Formula & Space group & Method & Surface formation energy [J/m2] \\
\hline
(1 1 2) tetragonal Ru$_{2}$Cs$_{4}$OCl$_{10}$ surface & I4/mmm & ML-r²SCAN+rVV10 & 0.24 \\